Surrogate-model predictions

Within ML-predicted HSE06, Se diffusing interstitially in indium gallium zinc oxide (space group P2/m) (ordered crystalline, neutral charge state) is found to have a migration barrier of 0.62 eV.

Within ML-r2SCAN, Ge diffusing interstitially in cadmium(II) telluride (space group F-43m) (zinc-blende, neutral charge state) is found to have a migration barrier of 0.56 eV.

The W–vacancy pair moving on the Ga sublattice in gallium(III) nitride (space group P63mc) (wurtzite, 2- charge state) was studied in ML-estimated r2SCAN, where its migration barrier equals 2.73 eV.

Within ML-estimated r2SCAN, Hf migration by the interstitial mechanism in ZnSe (space group F-43m) (zinc-blende, charge +2) is found to have a migration barrier of 1.26 eV.

Within ML-estimated r2SCAN, Pd diffusing interstitially in hafnium dioxide (space group P21/c) (monoclinic, neutral charge state) is found to have a migration barrier of 2.24 eV.

Within estimated r2SCAN, Fe diffusing interstitially in lithium metatantalate (space group R3c) (rhombohedral, 3+ charge state) is found to have a migration barrier of 2.01 eV.

Within ML-r2SCAN, Fe migration by the interstitial mechanism in Al2O3 (space group R-3c) (corundum, charge 0) is found to have a migration barrier of 1.97 eV.

Co migration by the interstitial mechanism in GeO2 (space group P42/mnm) (rutile, charge +3) was studied in ML-predicted HSE06, where its migration barrier equals 1.99 eV.